Estimates, from a fitted model

Columns: ML-estimated polycrystalline bulk modulus [GPa]; ML-estimated shear modulus G [GPa]; ML-estimated linear thermal expansivity [10⁻⁶/K]; ML-estimated modulus of elasticity [GPa]
Co0.74Fe0.18Mg0.08Ga0.03Al1.96O4 | 213 98 6.9 253
Ni2OSO3 | 95 49.8 13 126
BaLaBr | 25.9 12.4 23 31.4
LiSrN | 60 30.9 15 76
SrSc2In2O7 (I4/mmm) | 158 74 10 188
Sb2FePr6 | 52 25.5 14 67
Al0.55Fe0.45O2H | 143 83 9 216
ScSiTe3 | 30.1 17.0 13 42.7
AsFeSe3 (R-3) | 32.8 17.6 15 45.0
Ti3GeCN | 201 130 9 322
TmRu4P12 | 181 100 7.3 246
SrTi(SiO3)3 | 119 61 3.2 164
TeSi2 | 33.6 20.7 12 51
RePd3 | 233 101 9 273
V4GaO8 | 214 78 11 207
Br0.02S0.98O3 (P2_1/c) | 12.3 8.1 31 19.6